These calculated values have been blurred a little, so none is exact

approximate HSE06 gives substitutional Zn on the Si site as a nearest neighbour of Al substituting for Si in diamond cubic Si (space group Fd-3m) a reaction energy gain for Al_Si(-1) + Zn_Si(0) → Al_Si–Zn_Si(-1) of 0.98 eV.
approximate HSE06 gives a single O atom replacing N directly beside a single Si atom replacing N in beta-Si3N4 (space group P63/m) (remark: the host may rearrange around O_N(0)) a binding energy (positive if they attract) (between neutral defects) of 2.31 eV.
approximate HSE06 predicts that B replacing a C atom paired with Ge in place of one Si atom in 4H-SiC has an energy released by the reaction B_C(0) + Ge_Si(0) → B_C–Ge_Si(0) of -0.03 eV.
approximate HSE06 gives a single N atom replacing O next to Li substituting for Mg in MgO (space group Fm-3m) a complex binding energy with E_F at the conduction band's bottom of -0.99 eV.
approximate HSE06 predicts that a single Mg atom replacing Zn immediately neighbouring a vacancy left by a missing Ga atom in crystalline InGaZnO4, with Ga and Zn ordered in rows (remark: the host may rearrange around Mg_Zn–v_Ga(0); the host may rearrange around v_Ga(0); v_Ga can rearrange into a lower defect) has an equilibrium binding energy at the valence band's top of 0.25 eV.
approximate HSE06 predicts that an interstitial H atom as a nearest neighbour of Ca at a site normally held by Ga in monoclinic Ga2O3 has a binding energy of the neutral pair of 4.54 eV.
approximate HSE06 gives the nearest-neighbour pair of the N-on-O substitution and N at a site normally held by O in cuprite Cu2O a neutral complex dissociation energy of 0.1 eV.
approximate HSE06 gives the Al_Si-Al_Si complex in ZrSiO4 (space group I41/amd) (remark: Al_Si–Al_Si(+2) can rearrange into a lower defect; the host may rearrange around Al_Si–Al_Si(+2)) a fixed-charge binding energy for Al_Si(+1) + Al_Si(+1) → Al_Si–Al_Si(+2) of 0.42 eV.
approximate HSE06 gives Ga on Sn's site next to In on Sn's site in rutile SnO2 (space group P42/mnm) (remark: the host may rearrange around Ga_Sn–In_Sn(0)) a binding energy associated with Ga_Sn(0) + In_Sn(0) → Ga_Sn–In_Sn(0) of 1 eV.
approximate HSE06 gives the La_Zr-Sc_Zr pair in monoclinic ZrO2 (remark: the host may rearrange around La_Zr–Sc_Zr(0)) a charge-neutral pair binding energy of 1.94 eV.
approximate HSE06 gives Cd on Ga's site next to Cd on Ga's site in hexagonal GaN a binding energy (positive if they attract) (Cd_Ga(0) + Cd_Ga(+1) → Cd_Ga–Cd_Ga(+1)) of 0.16 eV.
approximate HSE06 predicts that Ga on Zn's site next to a vacancy of O in wurtzite ZnO (space group P63mc) has a complex binding energy for total charge +1 of -0.45 eV.
approximate HSE06 gives the Hf_La substitutional defect and F substituting for O on neighbouring sites in hexagonal La2O3 a binding energy (attraction positive) for F_O(-1) + Hf_La(-1) → F_O–Hf_La(-2) of 0.31 eV.
approximate HSE06 gives C on Al's site next to Si on Al's site in α-Al2O3 (space group R-3c) (remark: C_Al–Si_Al(-3) has rearranged away from the named sites; the host may rearrange around C_Al–Si_Al(-3); the host may rearrange around C_Al(-3)) a binding energy (positive if they attract) (C_Al(-3) + Si_Al(0) → C_Al–Si_Al(-3)) of 3.55 eV.
approximate HSE06 predicts that the first-neighbour pair formed by As occupying one Te site and substitutional Cl on the Te site in zinc-blende CdTe (space group F-43m) has a binding energy (positive if they attract) (between neutral defects) of 1.62 eV.
approximate HSE06 predicts that P on C's site next to interstitial H in diamond has a neutral complex dissociation energy of 3.15 eV.
approximate HSE06 predicts that a Hf_Y substitution next to a N atom occupying an O site in cubic Y2O3 (space group Ia-3) has a stabilization energy of the pair in Hf_Y(+1) + N_O(-1) → Hf_Y–N_O(0) of 0.7 eV.
approximate HSE06 gives Sc occupying one Al site next to the N_i defect in wurtzite AlN (space group P63mc) a binding energy associated with Sc_Al(0) + N_i(+2) → Sc_Al–N_i(+2) of -0.1 eV.
approximate HSE06 predicts that a complex of the Al-on-Zn substitution and Al on the Zn sublattice at nearest-neighbour separation in zinc-blende ZnS (space group F-43m) has a complex binding energy with E_F at the valence band's top of -0.53 eV.
approximate HSE06 predicts that the nearest-neighbour configuration of Zr substituting for Hf and a single Ta atom replacing Hf in o-HfO2 (space group Pca21) has a neutral complex dissociation energy of 0.11 eV.
approximate HSE06 predicts that C on S's site next to Ta on Mo's site in molybdenite (MoS2) (space group P63/mmc) has an equilibrium binding energy at the conduction band's bottom of -0.67 eV.
approximate HSE06 gives the Sb_Si-H_i pair in zinc-blende SiGe (an ordered alloy) (remark: Sb_Si–H_i(0) can rearrange into a lower defect; Sb_Si–H_i can rearrange into a lower defect) a stabilization energy of the pair in Sb_Si(+1) + H_i(-1) → Sb_Si–H_i(0) of 0.19 eV.
approximate HSE06 gives the C_As-H_i complex in zinc-blende AlAs a pair binding energy at total charge -2 of 0.03 eV.
approximate HSE06 gives W on the Hf site next to an O interstitial in Hf0.5Zr0.5O2 in hafnia's polar orthorhombic form, with Hf and Zr in alternate (001) planes (remark: W_Hf–O_i(-5) may not be converged; some electrons of W_Hf–O_i(-5) may be the host's own; some electrons of W_Hf(-3) may be the host's own) a binding energy of the -5 complex of -0.39 eV.